Machine-learning estimates, not calculations

ML-predicted HSE06 gives In interstitial in the +3 charge state in HfO2 (monoclinic) an energy barrier for diffusion (excluding formation) of 2.36 eV.
surrogate r2SCAN gives Sn atom at an interstitial site, q = +1 in 4H-SiC a long-range migration barrier of 3.19 eV.